Estimates from a network trained on simulations (not calculations)

At the ML-DFT (r2SCAN) level, amorphous Ge43Ga14Te36Se7 (remark: a learned potential made the glass) shows a DC dielectric constant of 23.0.
At the ML-r2SCAN+rVV10 level, Te55Se30Ge15 glass (remark: a learned potential made the glass) shows a ρ of 5.10 g cm⁻³.
At the ML-hybrid DFT (HSE06) level, a (0 0 1) slab of monoclinic POCl (space group P2_1/c) (from the bulk band edges) shows an ionisation energy of 7.33 eV.
At the ML-RPBE level, the (123) surface of TaFeSi2 (space group Immm) shows an adsorption energy of atomic hydrogen at the GGA-RPBE level of -0.43 eV.
According to ML-r2SCAN+rVV10, cubic Rb20Li5Al6Ga4Cu5P20 (space group P23) has a shear modulus of elasticity of 17.7 GPa.
At the ML-DFT (r2SCAN) level, rhombohedral Be15AlSb5O28 (space group R3m) shows a m_h* of 4.3 m₀.
According to ML-r2SCAN+rVV10 with HSE06 band edges, an antimony-on-selenium antisite (Sb(Se)) in rhombohedral MgGa4Sb4Se (space group R3m) (under the most favorable growth conditions for the defect) (remark: further charges may be stable) has a formation energy with the Fermi level at midgap of 0.10 eV.
According to ML-DFT (r2SCAN), orthorhombic SrPb2Cl6 (space group Pnma) has an estimated VBM–CBM gap of 4.32 eV.